About these data: all values are estimated by a machine-learned model of the named method and are neither calculated nor measured. Some random noise has been added.

Note on Ba on the Ge sublattice immediately neighbouring substitutional Zn on the Ge site in Ge (Fd-3m): pair stabilization energy (energy saved by combining two neutral defects into a neutral complex) with ML-predicted HSE06 is about 1.3 eV.
For reference, the ML-predicted HSE06 interstitial binding energy (relative to the existing neutral cluster and a distant neutral interstitial, positive if bound) for interstitial Li bound to the vacancy-dopant cluster Bi2V in silicon is 1.38 eV.
Using ML-predicted r2SCAN, we find that the impurity-modified work of separation for Ca(001) in contact with aluminium diboride-type ScB2(10-11) across an interface containing 11.1 atoms of H per square nanometre (remark: not checked against measurements) is 1.4 J/m2.
The ML-predicted r2SCAN value of the segregation energy (final minus initial energy as the dopant leaves the semiconductor interior for the best interface site) for Au at an interstitial site at the interface of NiGa (CsCl type) on Si(111) (remark: an idealized interface) is -2.26 eV.
With exchange and correlation described by ML-predicted HSE06, the sequential binding energy (energy with which the preformed neutral cluster holds one further neutral interstitial) for the defect in Si (Fd-3m) made by adding the Pd interstitial to a cluster of two B substituted next to a vacancy is 3.5 eV.
Density functional theory with ML-predicted HSE06 puts the binding energy (cost of moving the two defects far apart, all species neutral) for an extra Na atom between lattice sites immediately neighbouring an interstitial H atom in cuprite Cu2O at about 1.72 eV.
We consider interstitial Cr at the Si(001) face beneath a layer of amorphous In0.9P0.1O1.6 (remark: an idealized interface; a learned potential made the glass), for which the ML-predicted r2SCAN interface segregation energy (lowest-energy interface site minus semiconductor bulk site) is -0.03 eV.
